Crystal; Symmetry; Functional; Remark; Result
Re(0001)/Ba3Nb2O8(01-15) Schottky contact; -; ML-r²SCAN+rVV10 with HSE06 band edges; this method failed a lab check; electron barrier height 1.89 eV
film of a-Si0.9Hf0.1O2 on GaAs; -; ML-r²SCAN with hybrid band edges; "a learned potential made the glass; this method failed a lab check"; conduction-band offset ΔEc (Si0.9Hf0.1O2 minus GaAs) 3.82 eV
lithium niobate (LiNbO3); Pbcm; ML-r²SCAN; -; r2SCAN-BTE orientationally averaged lattice thermal conductivity at room temperature in the isotopically pure limit 3.8 W/(m·K)
Ag1 Sc5 W4(102) surface; P4/mmm; ML-r²SCAN+rVV10; -; surface formation energy 1.91 J/m^2